Machine-learning estimates, not calculations

Formula, Symmetry, System, Functional, Remark, Result
α-alumina, R-3c, Fe-Nb pair (Fe_Al–Nb_Al), surrogate HSE06, -, E_bind for Fermi level at the valence band maximum (positive if bound) -1.26 eV
3C-silicon carbide, -, Be-Ge pair (Be_Si–Ge_Si), surrogate HSE06, -, E_bind for Fermi level at the conduction band minimum (positive if bound) -0.1 eV
baddeleyite (zirconia), -, F-W pair (F_O–W_Zr), ML-predicted HSE06, -, E_bind for neutral pair from neutral constituents (positive if bound) 0.59 eV
diamond-cubic germanium, -, "Bi interstitial migration, q = +1", ML-predicted r2SCAN, -, migration barrier 1.19 eV
diamond cubic Si, Fd-3m, interstitial Mn next to interstitial Mn, ML-predicted HSE06, shallow levels aren't counted, trap level Et − Ev (+2/+1) 0.69 eV
calcium fluoride (CaF2), Fm-3m, O-Sc pair (O_F–Sc_Ca), ML-estimated HSE06, shallow levels aren't counted, trap depth Ec − Et (+1/0) 6.27 eV
hexagonal boron nitride, -, Al-Sn pair (Al_B–Sn_B), ML-HSE06, shallow levels aren't counted, trap level Et − Ev (-1/-2) 5.46 eV
α-quartz silica, P3_221, P-Se pair (P_Si–Se_O), ML-HSE06, -, E_bind for P_Si⁺¹ + Se_O⁰ -> (P_Si-Se_O)⁺¹ (positive if bound) 0.36 eV
monoclinic hafnium oxide, -, vacancy-N pair (v_Hf–N_i), surrogate HSE06, shallow levels aren't counted, trap depth Ec − Et (-1/-2) 3.57 eV
rhombohedral lanthanum aluminate, R-3c, P-Sn pair (P_La–Sn_La), surrogate HSE06, -, E_bind for neutral pair from neutral constituents (positive if bound) 0.7 eV
rutile germanium dioxide, -, Mo-N pair (Mo_Ge–N_O), estimated HSE06, shallow levels aren't counted, trap level Et − Ev (+2/+1) 0.55 eV
2H-MoS2, P63/mmc, Li on Mo's site next to Mn on Mo's site, ML-predicted HSE06, -, E_bind for Li_Mo⁻¹ + Mn_Mo⁺¹ -> (Li_Mo-Mn_Mo)⁰ (positive if bound) 0.83 eV
HfSiO4, I41/amd, vacancy of Hf next to interstitial Ni, ML-HSE06, -, E_bind for v_Hf⁻² + Ni_i⁺² -> (v_Hf-Ni_i)⁰ (positive if bound) 4.84 eV
wurtzite gallium nitride, -, Se-Ti pair (Se_N–Ti_Ga), ML-HSE06, shallow levels aren't counted, trap level Et − Ev (+2/+1) 2.06 eV
zinc-blende gallium arsenide, F-43m, Na-H pair (Na_Ga–H_i), surrogate HSE06, -, E_bind for Na_Ga⁻¹ + H_i⁺¹ -> (Na_Ga-H_i)⁰ (positive if bound) 1.09 eV
zinc-blende Si0.5Ge0.5, -, "As-Sc pair (As_Si–Sc_Ge), an ordered alloy", ML-HSE06, -, E_bind for neutral pair from neutral constituents (positive if bound) 1.9 eV
beta-silicon nitride, -, Ga-Y pair (Ga_Si–Y_Si), ML-estimated HSE06, shallow levels aren't counted, trap level Et − Ev (0/-1) 0.84 eV
CuAu-I ordered In0.5Ga0.5As, -, "Mg-Zn pair (Mg_In–Zn_Ga), an ordered alloy", ML-estimated HSE06, -, E_bind for neutral pair from neutral constituents (positive if bound) -0.07 eV
zinc-blende ZnSe, -, "diffusion of Zn-site Fe via Zn vacancies, q = -3", ML-estimated HSE06, -, migration barrier 1.32 eV
wurtzite aluminum nitride, -, Y-Ni pair (Y_Al–Ni_i), estimated HSE06, -, E_bind for neutral pair from neutral constituents (positive if bound) 0.28 eV
B4 zinc oxide, -, Br-Mg pair (Br_O–Mg_Zn), ML-estimated HSE06, -, E_bind for Fermi level at the conduction band minimum (positive if bound) -0.09 eV
rhombohedral yttrium oxyfluoride, -, "As interstitial migration, q = +5", ML-HSE06, -, migration barrier 2.55 eV
cubic indium phosphide, F-43m, As-vacancy pair (As_In–v_P), ML-predicted HSE06, shallow levels aren't counted, trap level Et − Ev (+1/0) 1.11 eV
bixbyite indium oxide, Ia-3, F-Ta pair (F_O–Ta_In), ML-estimated HSE06, -, E_bind for Fermi level at the host's own trapped hole's level (positive if bound) -0.84 eV